Crystal	Functional	Remark	Electron barrier [eV]
monolayer antimonene on Ti(0001)	ML-r²SCAN+rVV10 with HSE06 band edges	this method failed a lab check	0.84